Zr<sub>2</sub>FeAl in Amm2, #38
functional: ML-r²SCAN
spontaneous magnetization: 0.011 T

Cs<sub>2</sub>Ni<sub>2</sub>Ag in R-3m, #166
functional: ML-r²SCAN+rVV10
cohesive energy (E<sub>coh</sub>): 2.72 eV/atom